These calculated values have been blurred a little, so none is exact

approximate HSE run on aluminum nitride, sulfur-yttrium pair (S_N–Y_Al) finished: binding energy (positive if they attract) (Fermi level at mid-gap) = -0.52 eV
approximate HSE run on monoclinic hafnium oxide, calcium-sulfur pair (Ca_Hf–S_O) finished: binding energy (positive if they attract) (Ca_Hf(-2) + S_O(+4) → Ca_Hf–S_O(+2)) = 3.16 eV
approximate HSE run on 4H-SiC (P63mc), As on Si's site next to Ti on Si's site finished: binding energy (positive if they attract) (As_Si(+1) + Ti_Si(-1) → As_Si–Ti_Si(0)) = 0.8 eV
approximate HSE run on silicon, carbon-tin pair (C_Si–Sn_Si) finished: binding energy (positive if they attract) (Fermi level at mid-gap) = -0.13 eV